These calculated values have been blurred a little, so none is exact.

In this work, the top of the highest hop in which the guest moves for P migration by the vacancy mechanism in TiN (Fm-3m, rock-salt, on N's site, paired with a vacancy of N) at the approximate r²SCAN level is about 3.16 eV.
Going by approximate r²SCAN, the top of the highest hop in which the guest moves for diffusion of the O_S-V_S complex in zinc blende ZnS (q = +2) should be 2.31 eV.
For the top of the highest hop in which the guest moves of diffusion of the Sn_Zr-V_Zr complex in rock salt ZrN, approximate r²SCAN yields about 1.35 eV.
We report the approximate HSE top of the highest hop in which the guest moves for Ge migration by the vacancy mechanism in ZrO2 (P21/c, monoclinic, on Zr's site, paired with a vacancy of Zr, charge -4) as 2.04 eV.
The value we adopt for the approximate r²SCAN top of the highest hop in which the guest moves of diffusion of the Si_Zn-V_Zn complex in zinc blende ZnTe (q = 0) is about 1.83 eV.
The entry for diffusion of the Si_Ti-V_Ti complex in anatase TiO₂ (q = -4) records the approximate HSE top of the highest hop in which the guest moves as about 1.3 eV.
Within the approximate HSE approximation, the top of the highest hop in which the guest moves for diffusion of the Ge_Ga-V_Ga complex in zinc blende GaP (q = -2) takes the value 2.48 eV.
Applied to B migration by the vacancy mechanism in SiC (F-43m, 3C, on Si's site, paired with a vacancy of Si, charge 0, unpaired electrons: 1), approximate r²SCAN gives the top of the highest hop in which the guest moves as about 6.03 eV.
Approximate r²SCAN puts the top of the highest hop in which the guest moves for Cl migration by the vacancy mechanism in ZrSiO4 (I41/amd, zircon-type, on O's site, paired with a vacancy of O, charge +1) (remark: At the highest saddle the closed shell isn't the lowest electronic state) at about 3.7 eV.
At the approximate r²SCAN level, the top of the highest hop in which the guest moves for diffusion of the Cu_Zn-V_Zn complex in wurtzite ZnO (q = -2, unpaired electrons: 1) is about 0.9 eV.
The approximate r²SCAN prediction for the top of the highest hop in which the guest moves of diffusion of the O_C-V_C complex in rock salt TiC is 3.35 eV.
